Surrogate-model predictions

compound; functional; work of separation [J/m²]
NbPd3(101) covered by Dy(0001); estimated r2SCAN+rVV10; 3.9
Ag3Sn(021) covered by DyH2(111); estimated r2SCAN+rVV10; 1.6